Surrogate-model predictions

cubic YPt₂(100)/cubic YIr₂(100) stack; ML-estimated r2SCAN+rVV10; work of separation (WoS) 5.01 J/m^2